A fitted model's guesses for known or invented materials (not first-principles results)

[ML-r²SCAN+U] BaZnVF6 (space group P-31c), at 300 K: percentage of κ_lat carried by phonon coherences = 20